Estimates from a network trained on simulations for materials that may not exist (not simulated directly):

ML-r²SCAN+rVV10 predicts that a-Te₃₆Se₃₄Sb₃₀ (remark: a learned potential made the glass) has a gravimetric density of 5.5 g/cm^3. ML-r²SCAN, quasi-harmonic to first order predicts that Ga3YN4 (Pm) has a direction-averaged linear expansion coefficient α_L(300 K) computed with the r2SCAN functional of 5 ppm/K.